Estimated by a model fitted to DFT

At the surrogate r2SCAN+rVV10 level, Pm-3m MgPd(110) on R-3m TlBiTe2(01-12) (remark: this method failed a lab check: work of separation) shows a work per unit area to separate the interface into two free surfaces of 1.2 J/m². According to surrogate r2SCAN+rVV10, the BaS (100)/SrIn2O4 (001) interface has a work per unit area to separate the interface into two free surfaces of 0.9 J/m². At the surrogate r2SCAN+rVV10 level, the Zr2InN (10-10)/Mg (10-11) interface shows a work per unit area to separate the interface into two free surfaces of 1.3 J/m². According to surrogate r2SCAN+rVV10, the Ta (110)/t-ZrO2 (001) interface (remark: this method failed a lab check: work of separation) has a work per unit area to separate the interface into two free surfaces of 2.6 J/m². According to surrogate r2SCAN+rVV10, the LaCuOSe (102)/Ba2MgWO6 (100) interface has a work per unit area to separate the interface into two free surfaces of 1.3 J/m². At the surrogate r2SCAN+rVV10 level, Fd-3m LaRu2(110) on R-3c PrAlO3(11-20) (remark: this method failed a lab check: work of separation) shows a work per unit area to separate the interface into two free surfaces of 2.1 J/m². At the surrogate r2SCAN+rVV10 level, the Co2MnSn (111)/Ta (110) interface shows a work per unit area to separate the interface into two free surfaces of 5 J/m². According to surrogate r2SCAN+rVV10, a Cu3Au (111)/BeO (11−20) stack (remark: this method failed a lab check: a work of adhesion's change between two substrates) has a reversible work per unit area to separate the interface into two free surfaces of 0.7 J/m². According to surrogate r2SCAN+rVV10, an AgMg (110)/La-terminated La2SiO5 (010) stack (remark: this method failed a lab check: a work of adhesion's change between two substrates) has a reversible work per unit area to separate the interface into two free surfaces of 0.9 J/m². According to surrogate r2SCAN+rVV10, the Ir (100)/Ru5Si3 (010) interface has a work per unit area to separate the interface into two free surfaces of 5.4 J/m². At the surrogate r2SCAN+rVV10 level, the YIr2 (111)/FeB (001) interface shows a work per unit area to separate the interface into two free surfaces of 3.6 J/m². At the surrogate r2SCAN+rVV10 level, the Na3OCl (100)/Ge (100) interface shows a work per unit area to separate the interface into two free surfaces of 1.4 J/m². According to surrogate r2SCAN+rVV10, Pm-3m RuAl(110) on P63/mmc Zr3Al3C5(0001) has a work per unit area to separate the interface into two free surfaces of 3.5 J/m². According to surrogate r2SCAN+rVV10, P63/mcm Zr5Al3C(10-10) on P63/mmc Tb(10-11) has a work per unit area to separate the interface into two free surfaces of 2.5 J/m². According to surrogate r2SCAN+rVV10, the VB (010)/Ag3Sn (001) interface has a work per unit area to separate the interface into two free surfaces of 2.8 J/m². According to surrogate r2SCAN+rVV10, the LuPd (100)/rhombohedral Al2O3 (0001) interface (remark: this method failed a lab check: work of separation) has a work per unit area to separate the interface into two free surfaces of 2.4 J/m². According to surrogate r2SCAN+rVV10, a Ca (111)/MoO2 (−101) stack (remark: this method has passed no lab check, and failed one on pairs that react) has a reversible work per unit area to separate the interface into two free surfaces of 3 J/m². According to surrogate r2SCAN+rVV10, the B6As (0001)/K3Bi (0001) interface has a work per unit area to separate the interface into two free surfaces of 1.1 J/m². At the surrogate r2SCAN+rVV10 level, R-3m Sb(0001) on R-3m Bi2Se3(0001) (remark: this method failed a lab check: work of separation) shows a work per unit area to separate the interface into two free surfaces of 0.4 J/m². According to surrogate r2SCAN+rVV10, a Fe (110)/MgO (001) stack (remark: this method failed a lab check: a work of adhesion's change between two substrates) has a reversible work per unit area to separate the interface into two free surfaces of 1.2 J/m². At the surrogate r2SCAN+rVV10 level, P-6m2 NbN(10-10) on F-43m NbRuSb(100) (remark: this method failed a lab check: work of separation) shows a work per unit area to separate the interface into two free surfaces of 1.8 J/m². According to surrogate r2SCAN+rVV10, the Co2FeSi (110)/LiPb (10-11) interface has a work per unit area to separate the interface into two free surfaces of 1.9 J/m². According to surrogate r2SCAN+rVV10, Fm-3m Ag(100) on I4/m Ba2CaWO6(110) (remark: this method failed a lab check: work of separation) has a work per unit area to separate the interface into two free surfaces of 0.8 J/m². According to surrogate r2SCAN+rVV10, Cmcm TiSi2(021) on Fm-3m Co2FeGa(111) has a work per unit area to separate the interface into two free surfaces of 4.5 J/m².